{"compound": "TiBeN2", "space_group": "Pmc2_1, no. 26", "method": "ML-HSE06 with spin-orbit coupling where it matters, over all directions", "electron band mass [m_e]": 0.88}
{"compound": "In3CrF6", "space_group": "R-3", "method": "ML-r2SCAN meta-GGA", "electron band mass [m_e]": 0.66}
{"compound": "Bi2DyO4At", "space_group": "P4/mmm, no. 123", "method": "ML-r2SCAN meta-GGA", "electron band mass [m_e]": 0.197}
{"compound": "PtOF2", "space_group": "Pnna, no. 52", "method": "ML-r²SCAN+rVV10", "electron band mass [m_e]": 2.08}
{"compound": "C4H6AgF6N2Sb", "space_group": "P2_1/c, no. 14", "method": "ML-r2SCAN meta-GGA", "electron band mass [m_e]": 2.60}
{"compound": "SnAl2O4", "space_group": "Pnma, no. 62", "method": "ML-r2SCAN meta-GGA", "electron band mass [m_e]": 0.71}
{"compound": "Sr6Be3Br2Cl4O6", "space_group": "Cc", "method": "ML-r²SCAN+rVV10", "electron band mass [m_e]": 0.45}
{"compound": "BeLiN", "space_group": "P6_3mc, no. 186", "method": "ML-r2SCAN meta-GGA", "electron band mass [m_e]": 0.52}
{"compound": "RbNaHgF6", "space_group": "P312", "method": "ML-r2SCAN meta-GGA", "electron band mass [m_e]": 21.0}
{"compound": "TiAg2BaS4", "space_group": "I222, no. 23", "method": "ML-r²SCAN, without spin-orbit coupling, over all directions", "electron band mass [m_e]": 1.40}
{"compound": "Pr2LiNaRb4Cl12", "space_group": "R-3m, no. 166", "method": "ML-r²SCAN+rVV10", "electron band mass [m_e]": 3.6}
{"compound": "MoB3As5", "space_group": "R3, no. 146", "method": "ML-HSE06 with spin-orbit coupling where it matters, over all directions", "electron band mass [m_e]": 0.45}
{"compound": "K3MnCO7P", "space_group": "P-1, no. 2", "method": "ML-r2SCAN meta-GGA", "electron band mass [m_e]": 0.64}
{"compound": "Ag4Sc4Sr4TeSe3S8", "space_group": "Cmcm, no. 63", "method": "ML-r2SCAN meta-GGA", "electron band mass [m_e]": 1.14}
{"compound": "Pb3CdI8", "space_group": "R-3m", "method": "ML-r²SCAN+rVV10", "electron band mass [m_e]": 0.44}
{"compound": "IrCoSc6RbS12", "space_group": "P1, no. 1", "method": "ML-r2SCAN meta-GGA", "electron band mass [m_e]": 6.4}
{"compound": "RbClN2·3H2O", "space_group": "P-1, no. 2", "method": "ML-r²SCAN+rVV10", "electron band mass [m_e]": 0.70}
{"compound": "HfTeSe2O7", "space_group": "R3, no. 146", "method": "ML-r²SCAN+rVV10", "electron band mass [m_e]": 1.36}
{"compound": "GaCa3LiP3F", "space_group": "P-31m, no. 162", "method": "ML-r2SCAN meta-GGA", "electron band mass [m_e]": 0.39}
{"compound": "RhAsCl2", "space_group": "P3m1, no. 156", "system": "carriers: both", "method": "ML-HSE06 with spin-orbit coupling where it matters", "electron band mass [m_e]": 0.62}
{"compound": "Pb6GeO8", "space_group": "F-43m, no. 216", "method": "ML-HSE06 with spin-orbit coupling where it matters, over all directions", "electron band mass [m_e]": 0.57}
{"compound": "RbNpCl6", "space_group": "C2/m", "method": "ML-r²SCAN+rVV10", "electron band mass [m_e]": 8.2}
{"compound": "TiZr2Pb3O12", "space_group": "Pc, no. 7", "method": "ML-r²SCAN+rVV10", "electron band mass [m_e]": 0.46}
{"compound": "KTlTeSe4", "space_group": "Imma", "method": "ML-r²SCAN+rVV10", "electron band mass [m_e]": 0.30}
{"compound": "ZnMn2Si6", "space_group": "C222", "method": "ML-r2SCAN meta-GGA", "electron band mass [m_e]": 1.82}
{"compound": "LiMgSb", "space_group": "P63mc", "method": "ML-r²SCAN+rVV10", "electron band mass [m_e]": 0.35}
{"compound": "Zr3Sm2H2Se2O12", "space_group": "P-1, no. 2", "method": "ML-r2SCAN meta-GGA", "electron band mass [m_e]": 3.4}
{"compound": "NaTl2US4", "space_group": "P2/m", "method": "ML-r²SCAN+rVV10", "electron band mass [m_e]": 4.9}
{"compound": "Ni2BiSbO6", "space_group": "R3, no. 146", "method": "ML-r2SCAN meta-GGA", "electron band mass [m_e]": 1.42}
{"compound": "TaSc3O7", "space_group": "C222_1, no. 20", "method": "ML-r2SCAN meta-GGA", "electron band mass [m_e]": 1.84}
{"compound": "MgLuO3", "space_group": "C2/m", "method": "ML-r²SCAN+U", "electron band mass [m_e]": 1.64}
{"compound": "Ti3CuAc2Ca2O12", "space_group": "P1, no. 1", "method": "ML-r2SCAN meta-GGA", "electron band mass [m_e]": 3.1}